# Output of a DFT surrogate for known or invented materials (not simulated directly)

| Crystal | Space group | Method | 450 nm reflectance [%] |
|---|---|---|---|
| LaCu2GaSi | P4/nmm | ML-r²SCAN | 45.8 |
| CuSbAsSe | R-3m, no. 166 | ML-r²SCAN+rVV10 | 35.1 |
| LaCo₅NiGe₃Mo | Pm, no. 6 | ML-r²SCAN | 51.1 |
| Ba3Ir4Ag16 | I4/mmm | ML-r²SCAN | 50.9 |
| Ca₄La₃SmMg₈Ga₁₆ | R3m, no. 160 | ML-r²SCAN | 60.7 |
| LaRh₆As₄ | P-6m2, no. 187 | ML-r²SCAN | 50.4 |
| BaFeRh₄Ca₂ | P4/mmm, no. 123 | ML-r²SCAN | 51.2 |
| V₄GaSiC₂ | P-6m2, no. 187 | ML-r²SCAN | 47.5 |
| Mg₂Pt₆SnB | R-3m, no. 166 | ML-r²SCAN | 55.8 |
| MnS₂ | Cmce, no. 64 | ML-r²SCAN+rVV10 | 40.9 |
| YTiV₂CN₂ | P4/nmm, no. 129 | ML-r²SCAN | 42.7 |
| Hf₁₂Al₄Zn₉Ga₃Sn₄ | Pmmm, no. 47 | ML-r²SCAN | 50.4 |
| YRh₂Pt | Fm-3m, no. 225 | ML-r²SCAN | 47.9 |
| La15YSi2Tc2Au6 | I4/mmm | ML-r²SCAN | 53.6 |
| ScV₅CrB₂Ru₁₁Rh₂ | Pmmm, no. 47 | ML-r²SCAN | 63.8 |
| Rh₂Pt₇AlSi₃ | I-4m2, no. 119 | ML-r²SCAN | 54.5 |